{"formula": "orthorhombic Na3K3N2O8", "sg": "Pbcn, #60", "case": "absolute temperature 300 K", "xc": "ML-r2SCAN", "isotopically pure lattice thermal conductivity [W/(m K)]": 0.86}
{"formula": "BaNa12MnB6O17", "sg": "P-1", "xc": "ML-r2SCAN", "electron effective mass [electron masses]": 0.54}
{"formula": "tetragonal thorium nitride bromide (ThNBr)", "sg": "P4/nmm, #129", "case": "(001) surface, from the bulk band edges", "xc": "ML-HSE06", "ionization energy [eV]": 6.68}
{"formula": "trigonal YCSb2O6", "sg": "P-31c, #163", "case": "(0001) surface", "xc": "ML-r2SCAN+U", "surface energy [J/m²]": 0.06}
{"formula": "tetragonal C8F8", "sg": "I41/a, #88", "case": "O_F defect", "xc": "ML-r2SCAN+rVV10 with HSE06 band edges", "remark": "further charges may be stable", "transition level above valence band (+1/0) [eV]": 0.50}
{"formula": "hexagonal RhAgGa5Zn5La2", "sg": "P-6, #174", "xc": "ML-r2SCAN", "plasma frequency [eV]": 3.80}
{"formula": "rhombohedral Ga15Mg7Rb3Se31", "sg": "R-3m, #166", "xc": "ML-r2SCAN+rVV10", "mean lattice thermal conductivity with one isotope of each element at 300 K by the Boltzmann equation in r2SCAN [W/(m K)]": 1.16}
{"formula": "pyrite-type palladium diarsenide", "case": "As_Pd–Pd_As double antisite, charge: 0", "xc": "ML-r2SCAN", "energy to exchange two nearby atoms [eV]": 2.65}